rhombohedral VW2Se4S2 (R3m, #160) by ML-r2SCAN -> shear modulus 29.3 GPa
rhombohedral LiCa3RuO6 (R-3c, #167) by ML-HSE06 -> predicted band gap 2.86 eV
orthorhombic TaSe5 (010) surface (Cmcm, #63) by ML-r2SCAN+D4 -> work function 4.36 eV
tetragonal Hf3Ni2Ru (P4/mmm, #123), V_Ni[0] center, Ni-rich limit by ML-r2SCAN -> defect formation energy 1.36 eV
ZnO(000-1) contacted by Zr2Si by ML-r2SCAN with HSE06 band edges (remark: this method failed a lab check) -> electron barrier 0.13 eV
B2AlTe3 (C2/m) by ML-r2SCAN and r2SCAN+rVV10 -> electronic permittivity 7.94
trigonal BiSnSbO6 (P312, #149) by ML-r2SCAN+rVV10 -> shear modulus 68 GPa
orthorhombic La3Rh2Fe3 (Cmcm, #63) by ML-r2SCAN -> plasma frequency 1.81 eV
melt-quenched amorphous germanium-silicon-tellurium (31 at.% Ge, 9 at.% Si and 60 at.% Te) by ML-r2SCAN+D3 (remark: a learned potential made the glass) -> formation energy 0.05 eV/atom
rhombohedral CaMn2TaO6 (R3, #146) by ML-r2SCAN (remark: without LO-TO splitting) -> top optical phonon 720 cm-1
amorphous In54Ge19Sn16Ni11 oxide by ML-r2SCAN+rVV10 (remark: a learned potential made the glass) -> formation energy -1.76 eV/atom
trigonal RhSrLa2 (0001) surface (P-3m1, #164) by ML-RPBE -> adsorption energy of H by RPBE -0.56 eV
β-Al0.75In0.25GaO3/β-Al1.25Ga0.75O3 on β-Al0.75In0.25GaO3(−201) by an ML model of a dielectric-dependent hybrid + spin-orbit coupling (remark: this method failed a lab check) -> electron barrier from the first layer into the second 0.47 eV
Ti2Si (I4/mcm), (110) surface by ML-PBEsol -> surface energy 2.71 J/m2
tetragonal Be3Al2GeH2N6 (I-42m, #121) by ML-r2SCAN+rVV10 -> bulk modulus 149 GPa
P4/nmm InBi(001) on F-43m SiC(100) by ML-r2SCAN+rVV10 (remark: this method failed a lab check) -> work of separation 2.49 J/m²
monoclinic C7H7AgO3S (Cm, #8) by ML-r2SCAN -> hole mass 4.2 m_e
NbSbO4 (Pna21), Nb on Sb's site, in the growth that favours it most by ML-r2SCAN with HSE06 band edges (remark: further charges may be stable) -> formation energy with Fermi level in mid gap 1.69 eV
interface of Pb0.5Sr0.5ZrO3 with Sr0.5Ba0.5HfO3 on a (001) K0.5Ag0.5Ta0.75Sb0.25O3 substrate by an ML model of a dielectric-dependent hybrid + spin-orbit coupling (remark: this method failed a lab check) -> electron barrier from the first layer into the second 0.49 eV
interface of Sr0.5Ba0.5TiO3 with CaHfO3 on a (001) GdScO3 substrate by an ML model of a dielectric-dependent hybrid + spin-orbit coupling (remark: this method failed a lab check) -> electron barrier from the first layer into the second 2.70 eV
c-BN(110) contacted by LaPd5 by ML-r2SCAN -> interface energy 3.22 J/m²
tetragonal Mg4NiMn (I422, #97) by ML-r2SCAN -> energy of formation -0.01 eV/atom
cubic Sm2Ru3Sn5 (I-43m, #217) by ML-r2SCAN (remark: without LO-TO splitting) -> top optical phonon 223 cm-1
MgCd2O3 (C2/c) by ML-r2SCAN -> hole mass 1.27 m_e
orthorhombic CuPtH3 (Cmcm, #63) by ML-r2SCAN -> predicted band gap 0.00 eV
cubic palladium (100) surface (Pm-3n, #223) by ML-r2SCAN -> work function 5.10 eV
Ti3TeO8 (P1), (01-3) surface by an ML model of the study of adsorption in HSE06+D4 (starting from r2SCAN+rVV10's structures) -> adsorption energy of S by HSE06+D4 0.60 eV
Co21Ge2C6 (Fm-3m) by ML-r2SCAN -> phonon-limited resistivity at 300 K 90 μΩ cm
monoclinic InGa2Sb3 (Cc, #9), Mg_In center, in the growth regime where the defect forms most readily by ML-r2SCAN+rVV10 with HSE06 band edges (remark: further charges may be stable) -> formation energy with Fermi level in mid gap 0.27 eV
orthorhombic ordered CsTe0.75Se0.25 (Pbam, #55) by ML-r2SCAN+rVV10 -> predicted band gap 1.16 eV
trigonal AlVSbC6 (P3, #143) by ML-r2SCAN+U+rVV10 (remark: without LO-TO splitting) -> top optical phonon 1558 cm-1
interface of LaLuO3 with Pb0.5Ba0.5ZrO3 on a (001) BaTiO3 substrate by an ML model of a dielectric-dependent hybrid + spin-orbit coupling (remark: this method failed a lab check) -> electron barrier from the first layer into the second -2.48 eV